Output of a DFT surrogate for materials that may not exist.

With ML-r2SCAN+U shifted to the HSE06 gap, we obtain for RuMgHgO6 [Cmcm, #63] a long-wavelength limit of the optical refractive index n_∞ of 2.95.

With ML-r2SCAN+rVV10, we obtain for Sn3Se7 [P1, #1] a vibrational free energy F_vib at T = 600 K of -208 meV atom⁻¹.

With ML-r²SCAN, we obtain for zinc(II) nitrate [Pa-3, #205] a hole DOS mass m_dh of 11.1 m₀.

Calculations on MnSr2TeO6 [P-1, #2] (at 300 K) with ML-r²SCAN yield a κ_lat (grain size 100 nm) of 1.94 W/(m K).

Calculations on SiPSe [Pnna, #52] with ML-HSE06+D3 yield a predicted smallest direct band-gap energy E_g,dir of 2.88 eV.

With ML-HSE06 + SOC, we obtain for InxGa1−xP (x = 0.3125)/ZnxMg1−xSe (x = 0.875) grown on AlAs0.125P0.875(110) a predicted E_g(second layer) of 2.32 eV.

Calculations on an As atom occupying a Se lattice site in CuBSe2 [I-42d, #122] with ML-r2SCAN, against HSE06's band edges yield a deepest defect transition level, from the nearer of the VBM and CBM of 0.67 eV.

Calculations on Ni5NbTi4 [P4/mmm, #123] with ML-r²SCAN yield a longitudinal acoustic velocity of 5.81 km/s.

Calculations on BiNbO4 [Pna21, #33] with ML-r²SCAN yield a shear wave velocity of 2.46 km/s.

With ML-r²SCAN, we obtain for Ta4CoNi [P4/mcc] a volume-normalized absorption cross section of a small nanosphere in water (700–1350 nm) of 3.93 μm²/μm³.

Calculations on the Ga2Cu3Si4 (100) surface [Cmcm, #63] with ML-r²SCAN yield a mean in-plane tensile surface stress of 0.99 N/m.

Calculations on Bi4AgAl3Te11 [P21, #4] with ML-r2SCAN + SOC yield a SOC-induced valence-band spin splitting of 57.57 meV.